compound, space group, functional, lowest plasmon [eV]
tetragonal MgRu4Ca6, #121, ML-r²SCAN, 9.0
monoclinic La3Pt2Al4, #12, ML-r²SCAN, 12.9
tetragonal Sr3CaY2Ir3Pd6, #99, ML-r²SCAN, 9.6
tetragonal HfZnCu2, #123, ML-r²SCAN, 14.5
tetragonal MoTa8, #139, ML-r²SCAN, 22.9
tetragonal RbZr2OTe2, #123, ML-r²SCAN, 4.3
monoclinic NiAgRh4, #12, ML-r²SCAN, 9.6
tetragonal CaLa2Pd3, #123, ML-r²SCAN, 10.3